However they are worded, all statements below give machine-learned estimates of the named method's results, not calculations or measurements. Some random noise has been added.

Going by ML-DFT (r2SCAN), the relaxed separation work (lower of the values for leaving the impurity on the film or on the substrate) for Pt(111) on O-ended PtCoO₂(0001) (delafossite type) with a sheet density of 4.2e14 boron atoms per cm² between them (remark: not checked against measurements) should be about 2.2 J/m2.
Our ML-DFT (r2SCAN) estimate of the relaxed separation work for Al(111) in contact with Si₃N₄(10-10) (β-silicon nitride structure) across an interface containing 10.2 atoms of nitrogen per square nanometre (remark: not checked against measurements) is about 2.4 J/m2.
Here the work of separation for a film of Rh(111) on Sr-ended SrHfO₃(101) (orthorhombic perovskite type) with hydrogen at a dose of 7.5e14 cm^-2 at the interface (remark: not checked against measurements) is given by ML-DFT (r2SCAN) as 0.79 J/m2.
In the ML-r2SCAN+rVV10 description of an interface holding nitrogen at 0.85 monolayer coverage between Sn(100) and ZrN(110) (rock salt type) (remark: this method has passed no lab check, and failed one on pairs that react), the work of adhesion (energy per area to part the interface into relaxed surfaces, leaving the impurity where the energy is lower) is about 1.6 J/m2.
